# Machine-learning estimates for possibly hypothetical materials

[ML-r²SCAN] monoclinic Na₅SrTaP₄ in Cc: r2SCAN-BTE orientationally averaged lattice thermal conductivity at 300 K in the isotopically pure limit = 1.14 W m-1 K-1
[ML-r²SCAN] Ru2GeP in P21/m: predicted band gap = 0.00 eV
[ML-r2SCAN on a learned potential's paths] tetragonal ordered AgIn₀.₅Ga₀.₅S₂ in I4̄, Agᵢ diffusion, ion charge: 1, path: the easiest: E_m = 0.09 eV
[ML-r2SCAN+rVV10] tetragonal Rb₅In₄Br₉ in I4/mmm: formation energy per atom = -1.41 eV atom⁻¹
[ML-r²SCAN] FrKCaAu4 in C2221: B_0 = 23.3 GPa
[ML-r2SCAN+rVV10] tetragonal iron orthovanadate in I4₁/a, (112) slab: surface energy σ = 0.88 J m-2
[ML-r²SCAN] In impurity in Ag at T = 400 K: GB segregation free energy = -0.14 eV
[ML-HSE06+SOC] Hg₀.₆₂₅Mg₀.₃₇₅Te/CdTe interface on a (001) Zn₀.₃₇₅Cd₀.₆₂₅Te substrate (remark: this method failed a lab check): VBM of Hg₀.₆₂₅Mg₀.₃₇₅Te relative to CdTe = 0.08 eV
[ML-r²SCAN] tetragonal Zn₄Sb in I4/m: B_0 = 62 GPa
[ML-r2SCAN+rVV10] orthorhombic MnAsSe₂Cl in Pnma: elastic shear modulus = 19.8 GPa
[ML-r2SCAN+rVV10 with HSE06 band edges] Pm-3m LaPd3(100) on P63/mmc MoTe2(0001) (remark: this method failed a lab check): n-type SBH = 0.50 eV
[ML-r2SCAN+D4] trigonal Te₆As₈Se₃ in P3m1: elastic shear modulus = 17.5 GPa
[ML-r²SCAN] orthorhombic Cs₃TlF₄ in Cmmm: effective mass of holes = 2.02 m_0
[ML-r2SCAN+rVV10] LaOCl (001) with a Sb (0001) overlayer (remark: this method failed a lab check): interfacial cleavage energy = 0.23 J m-2
[ML-r2SCAN+rVV10] a-Al-B-Si-O (cation ratio Al:B:Si = 60:23:17) (remark: a learned potential made the glass): Young's modulus of elasticity = 104 GPa
[ML-r2SCAN+rVV10] P-4m2 InGaP2(100) [zincblende (110)] on P4/mmm MnIr(101) (remark: this method failed a lab check): work of separation (WoS) = 2.72 J m-2